ML estimates

* Ni2Pd7Te (P-3): ML-PBEsol bulk modulus B0 177 GPa